Throughout this document, values are a machine-learned model's estimates of what the named functional would produce, not calculations or measurements. Some random noise has been added.

The relaxed adhesion energy (work per area to split the interface, minimized over which surface keeps the impurity) for Os(0001) in contact with VB(111) across an interface containing a sheet density of 1.1e15 Mn atoms per cm² (remark: not checked against measurements), according to estimated DFT-r2SCAN, is 5.0 J/m^2.
The estimated DFT-HSE06 number for the total complex binding energy (summed formation energies of the neutral constituents minus that of the neutral cluster) of a complex of one vacancy and one N and one In on adjoining lattice sites in diamond-cubic Ge (Fd-3m) is 2.96 eV.
The value we adopt for the estimated DFT-HSE06 association energy (> 0 is attractive) for neutral pair from neutral constituents of a vacancy of Si next to interstitial Au in zinc-blende SiGe (F-43m, an ordered alloy) is 3.7 eV.
For a layer of Ce(001) on a substrate of Ta2C(01-11) with 7.7e14 C atoms per square centimetre sandwiched between them (remark: this method has passed no lab check, and failed one on pairs that react), the relaxed work of separation (impurity left on the energetically preferred surface) at the estimated r2SCAN+rVV10 level of theory is about 3.3 J/m^2.
With exchange and correlation described by estimated DFT-r2SCAN, the work of separation (relaxed, with the impurity staying on whichever surface gives the lower energy) for Cr(110) deposited over 12.1 atoms/nm² of Cl on YOF(0001) (remark: not checked against measurements) is 0.1 J/m^2.
Evaluating the binding energy (positive if they attract) (between neutral defects) for an As monovacancy next to an interstitial F atom in AlAs with estimated DFT-HSE06 gives 3.90 eV.
For the interface between Pt(001) and PtCoO2(11-20) containing 12.7 atoms/nm² of Mg (remark: not checked against measurements), the relaxed separation energy per unit area at the estimated DFT-r2SCAN level of theory is about 2.33 J/m^2.
Going by estimated DFT-r2SCAN, the bulk-to-interface segregation energy for a substitutional Bi atom at the buried interface of Ta2Si (CuAl2 type)-covered Si(100) (remark: an idealized interface) should be about -0.8 eV.
The predicted interfacial dopant segregation energy for the Ag interstitial at the Ge(100) face beneath a layer of OsB2 (remark: an idealized interface), using estimated DFT-r2SCAN, is -1.5 eV.
